Machine-learning estimates for possibly hypothetical materials.

When C5H7Br3N2 [P21/c] is calculated with ML-r2SCAN+rVV10, the shear modulus is 5.5 GPa.
We ran ML-DFT (PBEsol) on orthorhombic NbAl<sub>15</sub>CdPd<sub>4</sub> [Fmm2, orthorhombic] and found that its shear modulus is 55 GPa.
When tetragonal AgBiW<sub>2</sub>O<sub>8</sub> [I-4, tetragonal] is calculated with ML-r2SCAN meta-GGA, the shear modulus is 28.9 GPa.
When trigonal BaAlSiH [P3m1, trigonal] is calculated with ML-r2SCAN meta-GGA, the shear modulus is 40.5 GPa.
We ran ML-r2SCAN meta-GGA on hexagonal NaCe<sub>3</sub>SiS<sub>7</sub> [P6<sub>3</sub>, hexagonal] and found that its shear modulus is 33.4 GPa.
When tetragonal Lu<sub>2</sub>Sc<sub>2</sub>Ag<sub>3</sub>Ga [P4mm, tetragonal] is calculated with ML-DFT (PBEsol), the shear modulus is 35.5 GPa.
When Ca9Ni19N5 [P21] is calculated with ML-r2SCAN meta-GGA, the shear modulus is 47.3 GPa.
When triclinic Al<sub>6</sub>VAgH<sub>9</sub>F<sub>15</sub> [P-1, triclinic] is calculated with ML-r2SCAN meta-GGA, the shear modulus is 36.7 GPa.
We ran ML-DFT (PBEsol) on tetragonal ZrSi<sub>2</sub>PbO<sub>2</sub> [P4/nmm, tetragonal] and found that its shear modulus is 46.0 GPa.
We ran ML-r2SCAN meta-GGA on tetragonal BeZnSi<sub>2</sub>Sb<sub>4</sub> [I-4, tetragonal] and found that its shear modulus is 39.7 GPa.
We ran ML-r2SCAN meta-GGA on orthorhombic Y<sub>4</sub>NiCu<sub>3</sub> [Pmm2, orthorhombic] and found that its shear modulus is 19.9 GPa.
When YCoB4 [I4/mmm] is calculated with ML-r2SCAN meta-GGA, the shear modulus is 166 GPa.